Rough figures, taken from calculations and perturbed at random

With approximate HSE06, we obtain for interstitial O and one Si atom in place of a host Hf atom on neighbouring sites in ferroelectric orthorhombic HfO2 a ε(+2/+1) referenced to the valence band edge of 1.82 eV.